Ta$_4$CuSi (P4/mmm) / ML-DFT (r2SCAN) / ε$_2$ at 633 nm: 23.4
YAgPd$_2$ (Fm$\bar{3}$m) / ML-DFT (r2SCAN) / ε$_2$ at 633 nm: 9.8
CuAsS (Pmn21) / ML-DFT (r2SCAN) / ε$_2$ at 633 nm: 9.4
CaZn2Ta2 (I4/mmm) / ML-DFT (r2SCAN) / ε$_2$ at 633 nm: 19.8
RhNiCuCd (R3m) / ML-DFT (r2SCAN) / ε$_2$ at 633 nm: 20.5
Zn2InAgPd13 (P-3m1) / ML-DFT (r2SCAN) / ε$_2$ at 633 nm: 18.3
Hf5InPb3 (P63/mcm) / ML-DFT (r2SCAN) / ε$_2$ at 633 nm: 21.3
Sc$_2$AlRh$_3$ (P4/mmm) / ML-DFT (r2SCAN) / ε$_2$ at 633 nm: 13.5
Zr$_5$Fe$_4$Cu (P4/mmm) / ML-DFT (r2SCAN) / ε$_2$ at 633 nm: 20.4
Pt$_3$AuSn$_6$ (R$\bar{3}$m) / ML-DFT (r2SCAN) / ε$_2$ at 633 nm: 25.2
Sc3ZrAl4 (Cmmm) / ML-r²SCAN+rVV10 / ε$_2$ at 633 nm: 26.8
Sr$_2$GaGe$_3$ (Cm) / ML-DFT (r2SCAN) / ε$_2$ at 633 nm: 13.4
Y$_2$Co$_3$Zn (P6$_3$/mmc) / ML-DFT (r2SCAN) / ε$_2$ at 633 nm: 23.5
Co21Sn2B6 (Fm-3m) / ML-DFT (r2SCAN) / ε$_2$ at 633 nm: 22.0
MoFe$_4$Co (Cmc2$_1$) / ML-DFT (r2SCAN) / ε$_2$ at 633 nm: 30.3
CaCuAs (I4/mmm) / ML-DFT (r2SCAN) / ε$_2$ at 633 nm: 11.0
NaGe$_6$As$_6$ (C2/m) / ML-DFT (r2SCAN) / ε$_2$ at 633 nm: 4.6
Li4Mg2Al3BiAu6 (R3m) / ML-DFT (r2SCAN) / ε$_2$ at 633 nm: 11.7
Sr8ZrZn7Ag2Ir2 (P4/mmm) / ML-DFT (r2SCAN) / ε$_2$ at 633 nm: 11.9
La$_2$Ag$_6$Ga$_3$ (P$\bar{6}$2m) / ML-DFT (r2SCAN) / ε$_2$ at 633 nm: 15.5
Y$_9$B$_2$Te$_3$S$_5$ (Immm) / ML-DFT (r2SCAN) / ε$_2$ at 633 nm: 6.7
ZrTi$_3$NbRu (I4mm) / ML-DFT (r2SCAN) / ε$_2$ at 633 nm: 26.8
Zn3Ag19Pd3Au8 (C2/m) / ML-DFT (r2SCAN) / ε$_2$ at 633 nm: 6.9
Y$_{15}$Si$_9$W$_3$C$_5$ (R$\bar{3}$m) / ML-DFT (r2SCAN) / ε$_2$ at 633 nm: 18.1
U$_4$Os$_7$Si$_6$ (I4/mmm) / ML-DFT (r2SCAN) / ε$_2$ at 633 nm: 23.0
Ta$_8$Mn$_{10}$Cu$_2$Pd$_3$ (P4mm) / ML-DFT (r2SCAN) / ε$_2$ at 633 nm: 29.4
YSr7 (Fm-3m) / ML-DFT (r2SCAN) / ε$_2$ at 633 nm: 6.9
Sr$_3$CoC$_4$ (C2/m) / ML-DFT (r2SCAN) / ε$_2$ at 633 nm: 7.5
La$_8$As$_3$NS$_4$ (R$\bar{3}$m) / ML-r²SCAN+rVV10 / ε$_2$ at 633 nm: 1.4
RhNiPdSn (F$\bar{4}$3m) / ML-DFT (r2SCAN) / ε$_2$ at 633 nm: 17.7
Sc$_6$Al$_2$Cu$_9$Ni$_7$ (P$\bar{1}$) / ML-DFT (r2SCAN) / ε$_2$ at 633 nm: 19.3
Ru$_5$Ni$_3$ (Fmmm) / ML-DFT (r2SCAN) / ε$_2$ at 633 nm: 41.6